Values estimated by a neural network for possibly hypothetical materials:

TiNbInGe5N9 (R-3m) was studied in ML-r²SCAN, where its r2SCAN plasma frequency equals 2.79 eV.
Au<sub>6</sub>PdSn<sub>2</sub>Cu<sub>3</sub> (Cmmm, no. 65) was studied in ML-r²SCAN, where its unscreened plasma frequency equals 6.05 eV.
Within ML-r²SCAN, Co<sub>2</sub>In<sub>3</sub>Mn<sub>10</sub>Hf<sub>6</sub>N<sub>3</sub> (P6<sub>3</sub>/mmc, no. 194) is found to have an unscreened plasma frequency of 1.51 eV.
Within ML-r²SCAN, Sc<sub>2</sub>Hf<sub>3</sub>La<sub>3</sub> (P-62m, no. 189) is found to have an unscreened plasma frequency of 2.60 eV.
Within ML-r²SCAN, Pt<sub>2</sub>RhFe (P4/mmm, no. 123) is found to have an unscreened plasma frequency of 5.96 eV.
Au<sub>3</sub>Pd<sub>7</sub> (C2/m, no. 12) was studied in ML-r²SCAN, where its unscreened plasma frequency equals 5.01 eV.
Within ML-r2SCAN, from the Fermi surface, SnRuMg<sub>2</sub> (I4/m, no. 87) is found to have an average Drude plasma frequency of 3.17 eV.
KAlBi (P21/m) was studied in ML-r2SCAN+D4, from the Fermi surface, where its average Drude plasma frequency equals 2.69 eV.
Within ML-r²SCAN, ZnGe (Cmcm) is found to have an unscreened plasma frequency of 7.59 eV.
Within ML-r²SCAN, Sc5InNi5Rh9 (P-43m) is found to have an unscreened plasma frequency of 3.31 eV.
Ti8RhBi2 (C2/m) was studied in ML-r²SCAN, where its unscreened plasma frequency equals 1.37 eV.
PtSn<sub>2</sub>Ag<sub>8</sub>ZnMg (Cmcm, no. 63) was studied in ML-r²SCAN, where its unscreened plasma frequency equals 5.33 eV.